Calculated results with some random noise added

Formula  Case  Method  Remark  Binding energy Eb (S_O× + Sn_Hf× ⇌ (S_O-Sn_Hf)×, positive if bound) [eV]
m-HfO₂  S_O-Sn_Hf associate  approximate HSE06  a level of S_O–Sn_Hf may be missing  0.5